Formula	Space group	Method	Result
P5 Si1 Zn1	P-1	ML-DFT (r2SCAN)	optical dielectric constant 11
Cu4 Nb2 O15 Ti3	R-3m	ML-DFT (r2SCAN)	r2SCAN-calculated ε_inf 7.5
Rb3SbTe3	Ama2	ML-r2SCAN and r2SCAN+rVV10	optical dielectric constant 4.7
Fe1 S2 Zn1	P-4m2	ML-DFT (r2SCAN)	r2SCAN-calculated ε_inf 6.9
B1 N3 O7 P4	Cc	ML-HSE06, on the structure from r2SCAN+U	optical dielectric constant 2.7
C₁₇H₁₅NS	P2₁	ML-hybrid DFT (HSE06)	optical dielectric constant 3.0
Ge5 O19 Sc4 Y2	P2₁	ML-r2SCAN and PBEsol+U	optical dielectric constant 3.9
ordered Ga₀.₅Al₀.₅VO₃	P321	ML-hybrid DFT (HSE06)	optical dielectric constant 4.4
ZrAl5Ag3Mo6O29	I-42m	ML-DFT (r2SCAN)	optical dielectric constant 3.5
Ge2 P2 Se6	Pc	ML-hybrid DFT (HSE06)	optical dielectric constant 7.8
C₄H₇ONICl	P-1	ML-DFT (r2SCAN)	r2SCAN-calculated ε_inf 3.1
YF3	C2	ML-DFT (r2SCAN)	r2SCAN-calculated ε_inf 2.4